Learned estimates of DFT results for known or invented materials (not simulated directly):

With ML-r2SCAN+rVV10 with HSE06 band edges, we obtain for monolayer PtTe2 on Os(0001) (remark: this method failed a lab check) an electron barrier of 1.02 eV.

Calculations on PdSe<sub>2</sub> monolayer contacted by Cu(100) with ML-r2SCAN+rVV10 with HSE06 band edges (remark: this method failed a lab check) yield an electron barrier of 0.89 eV.

With ML-r2SCAN+rVV10 with HSE06 band edges, we obtain for PbI<sub>2</sub> monolayer contacted by Mg(10-10) (remark: this method failed a lab check) an electron barrier of -0.40 eV.

Calculations on ZrSe<sub>3</sub> monolayer contacted by Pt(100) with ML-r2SCAN+rVV10 with HSE06 band edges (remark: this method failed a lab check) yield an electron barrier of 0.27 eV.

With ML-r2SCAN+rVV10 with HSE06 band edges, we obtain for ZrS<sub>2</sub> monolayer contacted by Mo(111) (remark: this method failed a lab check) an electron barrier of 0.53 eV.

Calculations on monolayer MoSSe (Se side down) on Ti(10-11) with ML-r2SCAN+rVV10 with HSE06 band edges (remark: this method failed a lab check) yield an electron barrier of 0.94 eV.

With ML-r2SCAN+rVV10 with HSE06 band edges, we obtain for PdS<sub>2</sub> monolayer contacted by Ag(110) (remark: this method failed a lab check) an electron barrier of 0.44 eV.

With ML-r2SCAN+rVV10 with HSE06 band edges, we obtain for ZrNCl monolayer contacted by W(110) (remark: this method failed a lab check) an electron barrier of 0.08 eV.